Machine-learning estimates, not calculations

wurtzite GaN (P6₃mc), complex formed by a chlorine-for-nitrogen substitution and a copper-for-gallium substitution (Cl_N–Cu_Ga) / ML-estimated HSE06 / binding energy Eb (positive if bound) for neutral defects 6.45 eV
diamond-cubic Ge (Fd-3m), La on Ge's site next to interstitial Cu / estimated HSE06 / binding energy Eb (positive if bound) for (La_Ge–Cuᵢ)⁺² formed from La_Ge⁺¹ + Cuᵢ⁺¹ 0.33 eV
beta-Ga₂O₃ (C2/m), complex formed by a gallium monovacancy and a lithium interstitial (V_Ga–Liᵢ) / ML-predicted HSE06 (remark: shallow levels aren't counted) / ε(+1/0) − Ev 1.19 eV
2H-AlN, complex formed by a silicon-for-aluminum substitution and a chlorine interstitial (Si_Al–Clᵢ) / estimated HSE06 (remark: shallow levels aren't counted) / ε(+2/+1) − Ev 2.42 eV
alpha-Al2O3 (R-3c), La on Al's site next to Sn on Al's site / ML-estimated HSE06 / binding energy Eb (positive if bound) for (La_Al–Sn_Al)⁺¹ formed from La_Al⁰ + Sn_Al⁺¹ 0.23 eV
diamond cubic Si (Fd3̄m), complex formed by substitutional gallium and substitutional palladium (Ga_Si–Pd_Si) / ML-HSE06 / binding energy Eb (positive if bound) for Fermi energy at mid-gap 0.59 eV
wurtzite ZnO, gallium diffusing interstitially, singly positive / ML-estimated r2SCAN / migration barrier 0.71 eV
beta-Si₃N₄ (P6₃/m), complex formed by a boron-for-silicon substitution and a zinc-for-silicon substitution (B_Si–Zn_Si) / ML-predicted HSE06 / binding energy Eb (positive if bound) for neutral defects 0.69 eV